Estimates, from a fitted model

# ML-estimated forbidden gap [electron-volts]; ML-estimated enthalpy of formation [eV/atom]
ErTlP2S7 (C2): 2.58 -0.8
PbO3: 2.15 -0.61
Ce15B8N24.7C0.3: 3.49 -1.7
CdO2Pb: 2.11 -1.2
Ga2BS4: 3.16 -0.79
Sm3GaS6: 2.65 -2.0
KAlSe2: 3.54 -1.4
Ag2BiSbS4: 1.31 -0.25
Ba3ErNb3O12: 3.99 -3.3
CaSc2GeO6: 5.35 -3.3
Na0.3Rb0.7H: 4.55 -0.27
KBaCO3F: 6.29 -2.6
Al2In2Ga2O9: 4.32 -2.5
Cs2Te4Au2Br: 1.39 -0.65
Ge0.27Ba0.73Te: 1.68 -1.5
Sr2WO4: 0.63 -2.8
FeAg(PSe3)2: 1.33 -0.26
Ca2P6Se2O15: 5.21 -2.4
In2Se2.53Te0.47: 1.54 -0.60
SrZnSnTe4: 0.89 -0.77
Li2.61As0.6Se0.39: 2.24 -1.0
LaSbO2Br2: 3.43 -2.3
cubic In2FeS3.5Se0.5 (Fd-3m): 1.29 -0.69
Zn0.2Hg0.8Se: 0.40 -0.33
Zn0.96Hg0.04S: 3.29 -1.0
Al0.9In0.07As0.1P0.93: 2.34 -0.72
LiMn2O5: 1.30 -2.0
Ba2Co0.3Fe0.7O6H6: 2.86 -1.7
NaAl5S8: 3.62 -1.4
rhombohedral Cr2S2.75O0.25 (R-3): 0.94 -1.0
MgAl4Ga2O10: 6.72 -3.1
SrMg2AlN3: 3.33 -1.1